# A fitted model's guesses for possibly hypothetical materials

Calculations on rhombohedral Ti7ZnHC4 (space group R-3m) with ML-r2SCAN, from the Fermi surface yield a mean plasma frequency of 2.79 eV.
Calculations on monoclinic BaMnSc2S5(110) surface (space group C2/m) with ML-r2SCAN+rVV10 yield a surface energy of 0.82 J/m².
Calculations on Pm-3m VRh3(110) on R-3m KErTe2(10-11) with ML-r2SCAN+rVV10 with HSE06 band edges (remark: this method failed a lab check; 4f levels left out) yield an electron barrier of 0.76 eV.
With ML-r2SCAN+U, we obtain for monoclinic Bi2GaAlO6 (space group P21/c) (at 300 K) an isotopically pure lattice thermal conductivity of 2.75 W/(m K).
Calculations on the PbSnO3/PbTiO3 heterojunction, strained to NdScO3 (001) with an ML model of a dielectric-dependent hybrid with spin–orbit coupling (remark: this method failed a lab check) yield an electron barrier from the first layer into the second of -0.22 eV.
Calculations on Os(0001) on NiSi2(111) (fluorite structure) with ML-r2SCAN+rVV10 (remark: this method failed a lab check) yield a work of separation of 3.90 J/m².
Calculations on the ScB2 (10-11)/In4Te3 (010) interface with ML-r2SCAN+rVV10 with HSE06 band edges (remark: this method failed a lab check) yield an electron barrier of 0.12 eV.
Calculations on tetragonal K4Re2OCl10 (space group I4/mmm) with ML-r2SCAN meta-GGA yield an electronic permittivity of 3.23.
With ML-HSE06 hybrid DFT, we obtain for monoclinic SrIrSe3 (space group C2/m) a mean electron mass of 0.77 electron masses.
Calculations on monoclinic Na4Y4Mg4Mo3WO24 (space group P21/m) with ML-r2SCAN meta-GGA yield an energy of formation of -2.82 eV per atom.
Calculations on orthorhombic TiPd2Pt3 (space group Cmmm) with ML-r2SCAN meta-GGA yield a resistivity at 300 K of 17.5 μΩ cm.
With ML-r2SCAN+rVV10, we obtain for SiO2-Ta2O5-Bi2O3-Nb2O5 glass (19.3 mol% Ta2O5, 15.6 mol% Bi2O3 and 13.3 mol% Nb2O5, balance SiO2) (remark: a learned potential made the glass) a density of 5.38 g/cm³.